Machine-learning estimates, not calculations

| crystal | theory | work of separation [J/m²] |
|---|---|---|
| cubic ruthenium aluminide (100) on a cubic YbHg(111) substrate | estimated r2SCAN+rVV10 | 3.1 |